Estimates, from a fitted model

# ML-estimated formation enthalpy [eV/atom]
SmCd2Br7, -1.50
ZnCe3 (Im-3), -0.18
Na2Ti3Se7, -1.26
Pd4Pb, -0.25
Mn4Na2O9, -1.98
Ir0.9Co0.1S0.89, -0.37
YTaO2, -2.87
B4Nb (R-3m), -0.48
Gd0.98La0.02MnO2.968, -2.98
Tb0.08Nd0.92CoO2.985, -2.60
Na2C2S4, -0.49
P2Te3, 0.04
iron monoantimonide, -0.08
CoK2TeO5 (C2/c), -1.63
Lu4Si3O12, -3.62
Rb2CuF4 (I4/mmm), -2.57